Estimates for ideal, clean interfaces

Within estimated r²SCAN+rVV10, orthorhombic PdSi(111) on a tetragonal FePd(001) substrate is found to have a W_sep of 4.2 J/m^2.
cubic Ni3Ge(111) on a cubic Pd13Te3(111) substrate was studied in estimated r²SCAN+rVV10, where its W_sep equals 3.19 J/m^2.
hexagonal ZrNi3(10-10) on a cubic Th(110) substrate was studied in estimated r²SCAN+rVV10, where its W_sep equals 3.71 J/m^2.
Within estimated r²SCAN+rVV10, GaSe(0001) (P-6m2) on an orthorhombic BaPdS2(010) substrate is found to have a W_sep of 0.35 J/m^2.
orthorhombic ScGe(010) on an orthorhombic Ru2Si(010) substrate was studied in estimated r²SCAN+rVV10, where its W_sep equals 3.09 J/m^2.
cubic Pd(111) on a cubic ZnTe(111)A substrate was studied in estimated r²SCAN+rVV10 (remark: this method failed a lab check: work of separation), where its W_sep equals 1.78 J/m^2.
Within estimated r²SCAN+rVV10, rhombohedral KTbS2(10-11) on a monoclinic As2Te3(001) substrate is found to have a W_sep of 0.4 J/m^2.
Within estimated r²SCAN+rVV10, orthorhombic HfGe2(001) on a cubic DyH2(111) substrate is found to have a W_sep of 1.72 J/m^2.
hexagonal Cd(10-11) on an orthorhombic PtGe2(010) substrate was studied in estimated r²SCAN+rVV10, where its W_sep equals 1.69 J/m^2.
Within estimated r²SCAN+rVV10, Cd(0001) deposited on TaN(10−11) (ε-TaN type) (remark: this method has passed no lab check, and failed one on pairs that react) is found to have a W_sep of 1.6 J/m^2.
cubic SrPd2(111) on a hexagonal Ti2GaN(0001) substrate was studied in estimated r²SCAN+rVV10, where its W_sep equals 2.65 J/m^2.
Within estimated r²SCAN+rVV10, trigonal Ti2O(01-11) on a tetragonal AlInP2(001) [zincblende (100)] substrate (remark: this method failed a lab check: work of separation) is found to have a W_sep of 2.13 J/m^2.
Within estimated r²SCAN+rVV10, cubic Ni(111) on a hexagonal Al5C3N(0001) substrate (remark: this method failed a lab check: work of separation) is found to have a W_sep of 1.94 J/m^2.
Fm-3m HfN(100) on F-43m ZnTe(110) was studied in estimated r²SCAN+rVV10 (remark: this method failed a lab check: work of separation), where its W_sep equals 1.09 J/m^2.
Within estimated r²SCAN+rVV10, Ta(110) deposited on rock salt-type KCl(110) (remark: this method failed a lab check: a work of adhesion's change between two substrates) is found to have a W_sep of 0.6 J/m^2.
cubic Li(100) on a cubic NaF(100) substrate was studied in estimated r²SCAN+rVV10 (remark: this method failed a lab check: work of separation), where its W_sep equals 0.46 J/m^2.